Learned estimates of DFT results:

* rhenium molybdenum oxide (ReMo₂O₆) in R3: ML-hybrid DFT (HSE06) electronic permittivity 9
* HTiO4 in C2/c: ML-DFT (r2SCAN) electronic permittivity by r2SCAN 3.9